These calculated values have been blurred a little, so none is exact

- polar orthorhombic HfO2 [Pca21], first-neighbour pair formed by a single Ti atom replacing Hf and the O interstitial: approximate HSE06 (remark: the host may rearrange around O_i(+2)) fixed-charge binding energy (q = +2) 0.53 eV